# Approximate values from a learned model

Q: What does ML-r²SCAN give for Sn3Pt4Th6 (I4/mcm)?
A: The sunlight absorbed by an opaque piece is 43.5 %.

Q: What does ML-r²SCAN give for Al3Ir2Sr2 (C2/m)?
A: The sunlight absorbed by an opaque piece is 45.0 %.

Q: What does ML-r²SCAN give for La6V3Pd2Pt21Rh (C2/m)?
A: The sunlight absorbed by an opaque piece is 38.7 %.

Q: What does ML-r²SCAN give for CoFe7Y7AcC15 (Cmm2)?
A: The sunlight absorbed by an opaque piece is 53.9 %.

Task: estimate the ML-r²SCAN result for SrSmRh2 (P4/mmm).
Answer: sunlight absorbed by an opaque piece 41.5 %

Q: What does ML-r²SCAN give for SrNi4SbAs2 (P3121)?
A: The sunlight absorbed by an opaque piece is 45.6 %.

Q: What does ML-r²SCAN give for Zn4Ta4Mg3Hf21 (R-3m)?
A: The sunlight absorbed by an opaque piece is 39.2 %.

Q: What does ML-r²SCAN give for Zn3RhCa (C2/m)?
A: The sunlight absorbed by an opaque piece is 35.6 %.